Machine-learning estimates, not calculations

cubic BAs, Br on As's site next to Zn on B's site; estimated HSE06 (remark: shallow levels aren't counted); charge-state transition level (0/−) referenced to the VBM: 1.76 eV
w-aluminium nitride, P_N–Zr_Al pair; surrogate HSE06 (remark: shallow levels aren't counted); charge-state transition level (+/0) referenced to the VBM: 4.34 eV
α-quartz silicon(IV) oxide, Zr_Si–Beᵢ pair; ML-estimated HSE06; association energy (neutral pair from neutral constituents, positive = bound): 0.65 eV
beta-trisilicon tetranitride, Ag_Si–Mn_Si pair; estimated HSE06; association energy (p-type limit, EF = Ev, positive = bound): 0.5 eV